# A fitted model's guesses for possibly hypothetical materials

[ML-DFT-r2SCAN] MgHfN2 in #141: ion-clamped dielectric constant (r²SCAN) = 7.56
[ML-DFT-HSE06] NiRhF4 in #166: electronic part of the relative permittivity (εel) = 3.03